A fitted model's guesses for materials that may not exist (not simulated directly)

At the ML-r2SCAN meta-GGA level, the (001) surface plane of Na$_2$Se$_2$F$_{13}$ (space group #2) shows an ionization potential of 9.13 eV.